Zr3Ru4Ge (space group P4/mmm) by ML-r2SCAN -> formation energy per atom -0.66 eV atom⁻¹
P63/mmc Zn(0001) on Pa-3 PtP2(100) by ML-r2SCAN+rVV10 with HSE06 band edges (remark: this method failed a lab check) -> electron barrier height 1.03 eV
Ca5Y4HfCu2Ge11 (space group P3) by ML-r2SCAN -> plasma frequency ωp 2.22 eV
single-layer MoSe2 on a Pb(100) electrode by ML-r2SCAN+rVV10 -> unrelaxed W_sep 0.38 J/m²
Au2RhMn3La5N2 (space group C2/m, #12) by ML-r2SCAN -> formation energy per atom -0.85 eV atom⁻¹
neodymium oxide chloride (space group P4/nmm, #129) by ML-r2SCAN+rVV10 (remark: without LO-TO splitting) -> highest optical phonon frequency at Γ 497 1/cm
CoCu2YBa2O7 (space group Fmmm, #69) by ML-r2SCAN+U -> conduction-band effective mass 1.16 m_0
ordered Mg0.8Cd0.2S (space group I-4m2, #119), Li_Mg by ML-DD-RSH-CAM (remark: further charges may be stable) -> acceptor level (0/-1) above Ev 1.40 eV